# Properties predicted by machine learning for possibly hypothetical materials (not simulated directly)

With ML-r2SCAN, we obtain for RbAsP2O7 (P-1) a clamped-ion permittivity ε∞ computed with the r2SCAN functional of 2.60. Calculations on Fm-3m Au(111) on Ia-3 Pr2O3(110) with ML-r²SCAN+rVV10 with HSE06 band edges (remark: this method failed a lab check; 4f levels left out) yield an electron barrier height of 2.84 eV. Calculations on Ru(0001) on Ta2O5(111) (B-type pentoxide structure) with ML-r²SCAN+rVV10 with HSE06 band edges yield an electron barrier height of 1.25 eV. Calculations on MgGeP2(110) [I-42d] covered by MoO2(10-1) [P2_1/c] with ML-r²SCAN+rVV10 (remark: this method failed a lab check) yield a work of separation of 1.23 J/m2. Calculations on the point defect Va(C) in C12H14N6O (Cc) with ML-HSE06 (remark: further charges may be stable) yield an ε(+/0) − Ev of 0.21 eV. With ML-r²SCAN+rVV10, we obtain for the Cu(110)/1L-phosphorene contact an unrelaxed interfacial cleavage energy of 1.67 J/m2. With ML-r²SCAN+rVV10 with HSE06 band edges, we obtain for the V(110)/α-cristobalite-structured SiO2(111) interface an electron barrier height of 3.70 eV. With ML-r2SCAN, we obtain for a neutral S vacancy in NaLiHf4Sc2S12 (P2) (S-rich) a formation energy E_f of 4.11 eV. Calculations on a neutral O vacancy in Zn2SiO4 (P21/c) (O-rich) with ML-r2SCAN yield a formation energy E_f of 5.01 eV. With ML-r2SCAN, we obtain for a Ga3Sc16N4O6(021) slab (C2/m) an E_vac − EF of 3.25 eV. With ML-r²SCAN+rVV10 with HSE06 band edges, we obtain for a Ti3AlN(100) [Pm-3m] contact on SrSnO3(100) [Pm-3m], fit 3 (remark: this method failed a lab check) an electron barrier height of -0.44 eV. With ML-r2SCAN, we obtain for Zr3Ge2O10 (I4_1/a) a rigidity modulus of 90 GPa.